Values estimated by a neural network for known or invented materials.

LiCl (I4/mmm) / ML-r2SCAN+rVV10 / electron effective mass m* 0.50 mₑ
BeLi₂GeO₄ (I4̄, no. 82) / ML-r2SCAN+rVV10 / electron effective mass m* 0.54 mₑ
Ca3Ga2As4 (C2/c) / ML-r2SCAN+rVV10 / electron effective mass m* 0.57 mₑ
C₁₂H₈Br₂O (Ccc2, no. 37) / ML-r2SCAN+rVV10 / electron effective mass m* 4.7 mₑ